Calculated results with some random noise added

With approximate DFT-HSE06, we obtain for Sn on Si's site next to a vacancy of O in α-quartz SiO2 (space group P3221) (remark: the host may rearrange around Sn_Si–v_O(-2)) an E_bind (positive means attraction) for (Sn_{Si}-V_{O})⁻² from Sn_{Si}⁻¹ + V_{O}⁻¹ of 2.75 eV.